Machine-learning estimates, not calculations

crystal	functional	remark	result
monoclinic Pt<sub>6</sub>Si<sub>5</sub> (001)/orthorhombic zirconium pentatelluride (010)	ML-estimated r2SCAN+rVV10	-	work per unit area to separate the interface into two free surfaces 0.83 J/m^2
thallium (0001) on a tetragonal zirconia-structured hafnium oxide (101) substrate	ML-estimated r2SCAN+rVV10	this method failed a lab check: a work of adhesion's change between two substrates	reversible work per unit area to separate the interface into two free surfaces 0.52 J/m^2
antimony (0001) on a sodium oxide (110) substrate	ML-estimated r2SCAN+rVV10	this method failed a lab check: a work of adhesion's change between two substrates	reversible work per unit area to separate the interface into two free surfaces 0.47 J/m^2
rhombohedral ScAlCO (01-12)/cubic thallium hexachloroplatinate (110)	ML-estimated r2SCAN+rVV10	-	work per unit area to separate the interface into two free surfaces 1.03 J/m^2